Estimated by a model fitted to DFT

Formula & Functional & Separation work [J m-2] \\
\hline
Pm-3m MgAu(110) on I4/mcm CuAl2(110) & surrogate r2SCAN+rVV10 & 1.98 \\